monoclinic C₁₂H₁₀CdCl₂N₆S₂ (P2/c) was studied in ML-r2SCAN+rVV10, where its electron effective mass equals 5.1 m₀. Within ML-r2SCAN+U, rhombohedral MgMnO₆Ti₂ (R-3) is found to have an electron effective mass of 6.4 m₀. CaV2CrFe3AuO13 (P1) was studied in ML-r2SCAN+U, where its electron effective mass equals 6.7 m₀. triclinic CsLi₁₇S₂₄Sb₅V (P1) was studied in ML-r2SCAN+rVV10, where its electron effective mass equals 8.2 m₀. orthorhombic ordered KSr₀.₅Ca₀.₅H₆N₃ (Cmm2) was studied in ML-r2SCAN meta-GGA, where its electron effective mass equals 0.51 m₀. monoclinic Ba₃Ca₂PbS₆ (P2₁/c) was studied in ML-r2SCAN meta-GGA, where its electron effective mass equals 0.57 m₀. Within ML-r2SCAN meta-GGA, monoclinic MgO₁₆Ta₆ (Pm) is found to have an electron effective mass of 1.27 m₀. Within ML-r2SCAN+rVV10, monoclinic AgP₂S₇Sc (C2) is found to have an electron effective mass of 1.41 m₀.